1. Ag (111) on Sr₂TiO₄ (001): ML-r2SCAN+rVV10 (remark: this method failed a lab check) interfacial work of separation 0.72 J/m²
2. CoAl (110) on IrSi (011): ML-r2SCAN+rVV10 (remark: this method failed a lab check) interfacial work of separation 3.46 J/m²
3. Pt (111) on RhSi (001): ML-r2SCAN+rVV10 (remark: this method failed a lab check) interfacial work of separation 3.84 J/m²
4. Zr (0001) on corundum-type In₂O₃ (0001): ML-r2SCAN+rVV10 (remark: this method failed a lab check) interfacial work of separation 3.83 J/m²
5. Zn (0001) on La₂SiO₅ (100): ML-r2SCAN+rVV10 (remark: this method failed a lab check) interfacial work of separation 0.84 J/m²
6. RuAl(110) on Ta-ended Ta2N(0001) (ε-Fe2N structure): ML-r2SCAN+rVV10 (remark: this method failed a lab check) interfacial work of separation 5.53 J/m²
7. Zn (0001) on KMgF₃ (110): ML-r2SCAN+rVV10 (remark: this method failed a lab check) interfacial work of separation 0.37 J/m²
8. Na (110) on corundum-type Al₂O₃ (0001): ML-r2SCAN+rVV10 (remark: this method failed a lab check) interfacial work of separation 1.14 J/m²
9. Cr (110) on Ti-terminated Ti₃SiC₂ (0001): ML-r2SCAN+rVV10 (remark: this method failed a lab check) interfacial work of separation 4.45 J/m²
10. CuAu (101) on RuB₂ (110): ML-r2SCAN+rVV10 (remark: this method failed a lab check) interfacial work of separation 2.91 J/m²
11. CuPd (110) on TaC (110): ML-r2SCAN+rVV10 (remark: this method failed a lab check) interfacial work of separation 3.98 J/m²
12. CuAu (101) on WSi₂ (110): ML-r2SCAN+rVV10 (remark: this method failed a lab check) interfacial work of separation 2.81 J/m²
13. Sn(100) on ThO2(110) (fluorite structure): ML-r2SCAN+rVV10 (remark: this method failed a lab check) interfacial work of separation 0.83 J/m²
14. RuAl(110) on ThO2(111) (fluorite structure): ML-r2SCAN+rVV10 (remark: this method failed a lab check) interfacial work of separation 1.33 J/m²
15. Sc (0001) on LaScO₃ (010): ML-r2SCAN+rVV10 (remark: this method failed a lab check) interfacial work of separation 2.50 J/m²
16. Co (0001) on Ta₂Si (101): ML-r2SCAN+rVV10 (remark: this method failed a lab check) interfacial work of separation 4.47 J/m²
17. Mo (110) on CuAlO₂ (011̄2): ML-r2SCAN+rVV10 (remark: this method failed a lab check) interfacial work of separation 2.07 J/m²
18. TiN (001) on B-terminated NbB₂ (0001): ML-r2SCAN+rVV10 (remark: this method failed a lab check) interfacial work of separation 2.32 J/m²
19. Ir (111) on WO₂ (111): ML-r2SCAN+rVV10 (remark: this method failed a lab check) interfacial work of separation 2.22 J/m²
20. Ru(0001) on MoSi2(110) (molybdenum disilicide structure): ML-r2SCAN+rVV10 (remark: this method failed a lab check) interfacial work of separation 5.06 J/m²
21. Ti (0001) on zinc blende-type SiC (110): ML-r2SCAN+rVV10 (remark: this method failed a lab check) interfacial work of separation 4.58 J/m²
22. Pd (001) on Re-terminated ReB₂ (0001): ML-r2SCAN+rVV10 (remark: this method failed a lab check) interfacial work of separation 5.02 J/m²
23. Os (0001) on V₂C (111): ML-r2SCAN+rVV10 (remark: this method failed a lab check) interfacial work of separation 4.48 J/m²
24. Rh (001) on Al-terminated Nb₂AlC (0001): ML-r2SCAN+rVV10 (remark: this method failed a lab check) interfacial work of separation 5.45 J/m²